formula & space group & method & estimated band gap [eV] \\
\hline
C₇H₁₀N₂O₅ & P2₁, No. 4 & ML-r²SCAN+rVV10 & 3.9 \\